Crystal  Space group  Case  Theory  Remark  Result
ML PdS2 on a RuAl (110) electrode  -  -  ML-r2SCAN+rVV10 with HSE06 band edges  this method failed a lab check  n-type Schottky barrier 0.83 eV
K4MgGa12Sb6P5  C2/c  -  ML-r²SCAN  -  shear modulus 31.1 GPa
amorphous Si74Co16Ta10  -  -  ML-r²SCAN  a learned potential made the glass  energy of formation 0.06 eV atom⁻¹
Y6GeWAu9  P63mc  -  ML-r2SCAN, quasi-harmonic to first order  -  α_V/3 at 300 K (r2SCAN) 12.4 ×10⁻⁶ K⁻¹
monolayer WS2 on Tl(0001)  -  -  ML-r2SCAN+rVV10  -  unrelaxed W_sep 0.44 J m⁻²
Hf6Cu2O(001) surface  P4/mnc  -  ML-r²SCAN  -  E_surf 2.00 J m⁻²
Ag2ZnSnPo2Se2  C2  neutral Po vacancy defect, Po-rich  ML-r2SCAN+rVV10  -  formation enthalpy 1.29 eV
a-HfO2 with a crystalline Zn metal gate  -  -  ML-r²SCAN  a learned potential made the glass  rigid work of separation 0.65 J m⁻²
Sr6CdHf(BO3)6  R-3  -  ML-r2SCANh  -  estimated band gap 5.75 eV
glassy Zr0.71Sr0.23Hf0.06O1.77  -  -  ML-r2SCAN+rVV10  a learned potential made the glass  Young's modulus of elasticity 111 GPa
Rb2Na2Ge3PbCl12  P212121  -  ML-r2SCAN+rVV10  -  estimated band gap 3.68 eV
LaAu2InSn  I-4m2  -  ML-r²SCAN  -  estimated band gap 0.00 eV